{"compound": "tetragonal NaLa4Nb5(100)", "space_group": "I4", "method": "ML-r²SCAN+rVV10", "electron work function [eV]": 2.83}
{"compound": "monoclinic La3WO7", "space_group": "P21/m", "method": "ML-r²SCAN+U", "bulk modulus B_0 [GPa]": 128}
{"compound": "F-43m GaN(110) on I-42d CuGaS2(110)", "method": "ML-r²SCAN+rVV10", "remark": "this method failed a lab check", "W_sep [J/m^2]": 1.28}
{"compound": "K4Eu2PuHgF18", "space_group": "Immm", "method": "ML-DFT-r2SCAN", "predicted electronic band gap [eV]": 0.07}
{"compound": "triclinic TlCuO", "space_group": "P-1", "method": "ML-DFT-HSE06", "predicted electronic band gap [eV]": 1.27}
{"compound": "BeTe (100) [F-43m] contacted by VIr3 (110) [Pm-3m], fit 2", "method": "ML-r²SCAN+rVV10 with HSE06 band edges", "remark": "this method failed a lab check", "electron injection barrier [eV]": 1.98}
{"compound": "interface of LaAl0.75Sc0.25O3 with KTaO3 grown on K0.5Ag0.5NbO3(001)", "method": "an ML model of a dielectric-dependent hybrid + spin-orbit coupling", "remark": "this method failed a lab check", "valence band offset (LaAl0.75Sc0.25O3 relative to KTaO3) [eV]": 0.14}
{"compound": "hexagonal AlGe2C2N(10-10)", "space_group": "P63mc", "method": "ML-DFT-r2SCAN", "ionization potential (IP) [eV]": 5.11}
{"compound": "orthorhombic SrTeSc2", "space_group": "Immm", "system": "one scandium and one tellurium atom with their lattice sites swapped, charge: 0", "method": "ML-DFT-r2SCAN", "formation energy of a pair of neighbouring anti-site defects [eV]": 2.23}
{"compound": "HfTe2 contact to HfS2 monolayer", "method": "ML-r²SCAN+rVV10", "rigid work of separation [J/m^2]": 0.22}
{"compound": "VNi2/diamond (001) Schottky contact", "method": "ML-r²SCAN with HSE06 band edges", "remark": "this method failed a lab check", "electron injection barrier [eV]": 4.07}
{"compound": "ZrCl2 (0001) [R3m]/AuBr (001) [P42/ncm]", "method": "ML-r²SCAN+rVV10 with HSE06 band edges", "valence band offset (ZrCl2 relative to AuBr) [eV]": 1.28}